Approximate values from a learned model for possibly hypothetical materials (not simulated directly).

1. amorphous 37Al₂O₃·47.9SiO₂·15.1HfO₂: ML-r²SCAN+rVV10 (remark: a learned potential made the glass) volumetric mass density 3.6 g/cm^3
2. amorphous (Lu₂O₃)₀.₇₅₄(SiO₂)₀.₂₄₆: ML-r²SCAN+rVV10 (remark: a learned potential made the glass) volumetric mass density 8.5 g/cm^3
3. amorphous (ZrO₂)₀.₈₇₆(Lu₂O₃)₀.₁₂₄: ML-r²SCAN+rVV10 (remark: a learned potential made the glass) volumetric mass density 6.3 g/cm^3
4. amorphous (SnO₂)₀.₇₉(SiO₂)₀.₁₆(ZnO)₀.₀₅: ML-r²SCAN+rVV10 (remark: a learned potential made the glass) volumetric mass density 5.8 g/cm^3
5. amorphous 67.4HfO₂·22.5ZrO₂·7Al₂O₃·3.2TiO₂: ML-r²SCAN+rVV10 (remark: a learned potential made the glass) volumetric mass density 7.9 g/cm^3
6. amorphous Hf₂₆Ti₁₅As₂₈Te₃₁: ML-r²SCAN+rVV10 (remark: a learned potential made the glass) volumetric mass density 7.6 g/cm^3
7. amorphous Ge₁₅As₂₆S₅₉: ML-r²SCAN+rVV10 (remark: a learned potential made the glass) volumetric mass density 3.0 g/cm^3
8. amorphous 42.9Y₂O₃·40TiO₂·17.1SiO₂: ML-r²SCAN+rVV10 (remark: a learned potential made the glass) volumetric mass density 4.6 g/cm^3
9. amorphous 65.2CaO·12.4Bi₂O₃·22.5SnO₂: ML-r²SCAN+rVV10 (remark: a learned potential made the glass) volumetric mass density 5.2 g/cm^3
10. amorphous 26.6Al₂O₃·38TeO₂·35.4BaO: ML-r²SCAN+rVV10 (remark: a learned potential made the glass) volumetric mass density 4.6 g/cm^3
11. amorphous 39ZnO·37SiO₂·24HfO₂: ML-r²SCAN+rVV10 (remark: a learned potential made the glass) volumetric mass density 5.3 g/cm^3
12. amorphous 77.6WO₃·9.3Ga₂O₃·13.1ZnO: ML-r²SCAN+rVV10 (remark: a learned potential made the glass) volumetric mass density 5.4 g/cm^3
13. Co₉₀Sc₆P₄ glass: ML-DFT (r2SCAN) (remark: a learned potential made the glass) volumetric mass density 8.2 g/cm^3
14. amorphous Ge₃₀Si₅₇Te₁₃: ML-r²SCAN+rVV10 (remark: a learned potential made the glass) volumetric mass density 4.1 g/cm^3
15. amorphous Sb₁₅Te₁₄Se₁₀S₆₁: ML-r²SCAN+rVV10 (remark: a learned potential made the glass) volumetric mass density 3.7 g/cm^3
16. amorphous 29.3La₂O₃·57.1TiO₂·13.6Al₂O₃: ML-r²SCAN+rVV10 (remark: a learned potential made the glass) volumetric mass density 4.9 g/cm^3
17. amorphous Ga₁₅Ge₃₃Sb₂₃Te₂₉: ML-r²SCAN+rVV10 (remark: a learned potential made the glass) volumetric mass density 5.6 g/cm^3
18. amorphous P57Zr34Y9 oxide: ML-r²SCAN+rVV10 (remark: a learned potential made the glass) volumetric mass density 3.6 g/cm^3
19. amorphous 80.2SiO₂·9.9Al₂O₃·9.9BaO: ML-r²SCAN+rVV10 (remark: a learned potential made the glass) volumetric mass density 2.7 g/cm^3
20. amorphous Ge₁₉As₁₈Se₆₃: ML-r²SCAN+rVV10 (remark: a learned potential made the glass) volumetric mass density 4.2 g/cm^3
21. amorphous Ta62As33Al5 oxide: ML-r²SCAN+rVV10 (remark: a learned potential made the glass) volumetric mass density 6.2 g/cm^3
22. amorphous 73Ta₂O₅·27B₂O₃: ML-r²SCAN+rVV10 (remark: a learned potential made the glass) volumetric mass density 6.4 g/cm^3
23. amorphous 32.5In₂O₃·41.1SnO₂·26.5MgO: ML-r²SCAN+rVV10 (remark: a learned potential made the glass) volumetric mass density 6.3 g/cm^3
24. amorphous (TiO₂)₀.₅₇(ZrO₂)₀.₄₃: ML-r²SCAN+rVV10 (remark: a learned potential made the glass) volumetric mass density 4.7 g/cm^3
25. amorphous 51.5Ta₂O₅·31.8HfO₂·16.7ZrO₂: ML-r²SCAN+rVV10 (remark: a learned potential made the glass) volumetric mass density 7.8 g/cm^3
26. amorphous 72ZnO·22.2WO₃·5.8In₂O₃: ML-r²SCAN+rVV10 (remark: a learned potential made the glass) volumetric mass density 6.2 g/cm^3
27. amorphous (Y₂O₃)₀.₈₆(Ta₂O₅)₀.₁₄: ML-r²SCAN+rVV10 (remark: a learned potential made the glass) volumetric mass density 5.7 g/cm^3
28. amorphous 52.7Al₂O₃·30.5GeO₂·16.8CaO: ML-r²SCAN+rVV10 (remark: a learned potential made the glass) volumetric mass density 3.5 g/cm^3
29. Co₄₇Zr₁₇Ir₁₆Si₂₀ glass: ML-DFT (r2SCAN) (remark: a learned potential made the glass) volumetric mass density 9.6 g/cm^3
30. amorphous (SiO₂)₀.₄₆(ZrO₂)₀.₂₉(TiO₂)₀.₂₅: ML-r²SCAN+rVV10 (remark: a learned potential made the glass) volumetric mass density 3.5 g/cm^3
31. amorphous 65.8ZrO₂·25.5Al₂O₃·8.7La₂O₃: ML-r²SCAN+rVV10 (remark: a learned potential made the glass) volumetric mass density 4.9 g/cm^3
32. amorphous 55MgO·45SiO₂: ML-r²SCAN+rVV10 (remark: a learned potential made the glass) volumetric mass density 2.8 g/cm^3